A fitted model's guesses for known or invented materials (not first-principles results).

## hexagonal MgB₂(0001) on top of rhombohedral BiI₃(0001)
ML-r2SCAN+rVV10 with HSE06 band edges results
remark: this method failed a lab check
φBn: 0.09 eV

## P63/mmc Os(0001) on F-43m InAs(110)
ML-r2SCAN+rVV10 with HSE06 band edges results
remark: this method failed a lab check
φBn: -0.64 eV

## monoclinic Pt₃Si(101̄) on top of TiO₂(112) [I4₁/amd]
ML-r2SCAN+rVV10 with HSE06 band edges results
remark: this method failed a lab check
φBn: 0.31 eV

## monoclinic Pd₇Se₂(101̄) on top of cubic LaAlO₃(110)
ML-r2SCAN+rVV10 with HSE06 band edges results
remark: this method failed a lab check
φBn: 1.85 eV

## Cmc21 WP2(021) on Pnnm CaCl2(100)
ML-r2SCAN+rVV10 with HSE06 band edges results
remark: this method failed a lab check
φBn: 3.60 eV

## hexagonal PtSn(101̄1) on top of tetragonal BPO₄(100), lattice match 2
ML-r2SCAN+rVV10 with HSE06 band edges results
remark: this method failed a lab check
φBn: 2.44 eV

## cubic Ta(110) on top of triclinic CaGe₂O₅(101̄)
ML-r2SCAN+rVV10 with HSE06 band edges results
remark: this method failed a lab check
φBn: 0.86 eV

## tetragonal In(101) on top of orthorhombic SiSe₂(010)
ML-r2SCAN+rVV10 with HSE06 band edges results
remark: this method failed a lab check
φBn: 0.38 eV

## trigonal PtTe₂(0001) on top of cubic BAs(111)B, lattice match 2
ML-r2SCAN+rVV10 with HSE06 band edges results
remark: this method failed a lab check
φBn: 1.45 eV

## hexagonal Ti(101̄0) on top of cubic CdF₂(111)
ML-r2SCAN+rVV10 with HSE06 band edges results
remark: this method failed a lab check
φBn: 0.22 eV

## cubic Ti₃InN(111) on top of rhombohedral CrGeTe₃(0001)
ML-r2SCAN+rVV10 with HSE06 band edges results
remark: this method failed a lab check
φBn: 0.29 eV

## cubic HfN(100) on top of monoclinic Y₂SiO₅(201̄)
ML-r2SCAN+rVV10 with HSE06 band edges results
remark: this method failed a lab check
φBn: 1.28 eV